LaYCu4 (space group Imm2) by ML-r2SCAN → elastic constant (C11) 104 GPa
YCu6In6 (space group Immm) by ML-r2SCAN → elastic constant (C66) 49.5 GPa